# A fitted model's guesses for materials that may not exist (not first-principles results)

According to ML-r²SCAN, the Ti2N/c-BN (001) metal-semiconductor junction has a γ_int of 2.57 J/m².

According to ML-HSE06+SOC, Ge/Si0.46875Ge0.53125 on Si0.15625Ge0.84375(001) (remark: this method failed a lab check) has an E_v(Ge) - E_v(Si0.46875Ge0.53125) of 0.35 eV.

At the ML-r2SCAN+rVV10 with HSE06 band edges level, Fm-3m TiN(100) on Pm-3m KZnF3(110), fit 2 (remark: this method failed a lab check) shows a barrier height Φ_Bn of 0.88 eV.

According to ML-r2SCAN+rVV10, WGa3 (space group P-3m1) has a predicted band gap of 0.00 eV.

According to ML-r²SCAN, the (10-10) surface plane of GdV6Ge6 (space group P6/mmm) has a work function φ of 4.09 eV.

At the ML-r²SCAN level, the (131) surface plane of CoRhBi3 (space group Cmmm) shows a work function φ of 4.10 eV.

At the ML-r²SCAN level, a dilute Ga solute in Mo (space group Im-3m) shows a solution energy E_sol (elemental solute reference) of -0.22 eV.

According to ML-r²SCAN, the (110) surface plane of Mn2N3 (space group Pbca) has a γ_surf of 0.87 J/m².

According to ML-r2SCAN+rVV10, a-Al0.82Ti0.13Hf0.05Ox (remark: a learned potential made the glass) has a gravimetric density of 3.73 g cm⁻³.

According to ML-r²SCAN, In4Sn4Rh5Au13 (space group Pmma) has a predicted band gap of 0.00 eV.

According to ML-r²SCAN, a neutral Cr vacancy in CdCr2Te4 (space group Fd-3m) (Cr-rich) has a formation energy E_f of 2.71 eV.

At the ML-r2SCAN+rVV10 level, Pd2Ir2S5 (space group R-3m) shows a predicted band gap of 0.00 eV.

At the ML model of the study of a defect (r2SCAN, against HSE06's band edges) level, Be_{i} in Ca3Ga4O9 (space group Cmm2) (remark: further charges may be stable) shows a ΔE_f of the defect at midgap under optimal growth conditions for its formation of -0.66 eV.

At the ML-r²SCAN level, V3PdC (space group Cm) shows a predicted band gap of 0.00 eV.

According to ML-PBEsol, Cu13P2 (space group P-1) has a G of 43.1 GPa.

According to ML-HSE06, the (01-1) surface of Ba2Y2S5 (space group P-1) (from the bulk band edges) has a valence band maximum below the vacuum level of 5.25 eV.

According to ML-r2SCAN+rVV10 with HSE06 band edges, tetragonal KAlF4 (001) on top of monoclinic BiVO4 (010) has an E_v(KAlF4) - E_v(BiVO4) of -0.61 eV.

At the ML-r2SCAN+U level, MgMnAs2O8 (space group C2/m) shows a predicted band gap of 1.96 eV.

At the ML-r²SCAN level, the (010) surface of Bi2CuSnTe5 (space group Cmc21) shows a work function φ of 4.94 eV.

At the ML-HSE06 level, N_{P} in BaP3 (space group C2/m) (remark: further charges may be stable) shows a (+1/0) donor level above the valence band of 0.14 eV.

At the ML-r²SCAN level, YbCoPt (space group P4/nmm) shows a B_0 of 111 GPa.

According to ML-r2SCAN+rVV10, face-centered cubic Au (100) on a tetragonal CuInSe2 (110) substrate (remark: this method failed a lab check) has a W_sep of 1.13 J/m².

At the ML-HSE06 level, Na15Ti8ClO24 (space group Cm) shows a predicted band gap of 4.30 eV.

At the ML-r²SCAN level, Gd4Ir2Ni (space group R-3m) shows a formation energy of -0.67 eV per atom.